A fitted model's guesses (not simulated directly).

- amorphous Sc0.9B0.1O1.5 on GaAs: ML-r²SCAN with hybrid band edges (remark: a learned potential made the glass; this method failed a lab check) conduction band offset (Sc0.9B0.1O1.5 relative to GaAs) 2.11 eV